Estimated by a model fitted to DFT

Task: estimate the ML-r2SCAN+rVV10 result for Fm-3m LiCl(100) on P-31m CaSb2O6(10-12).
Answer: work of separation W_sep 0.6 J/m²

Task: estimate the ML-r2SCAN+rVV10 result for Pnma Cr3C(011) on a P6_3mc AlN(10-10) substrate (remark: this method failed a lab check: work of separation).
Answer: work of separation W_sep 3.3 J/m²

Q: What does ML-r2SCAN+rVV10 give for Pm-3n Mo3Ge(111) on P6/mmm YGa2(11-20)?
A: The work of separation W_sep is 3.6 J/m².

Task: estimate the ML-r2SCAN+rVV10 result for Pd(001) in contact with WB(110) (remark: this method has passed no lab check, and failed one on pairs that react).
Answer: work of separation W_sep 4.1 J/m²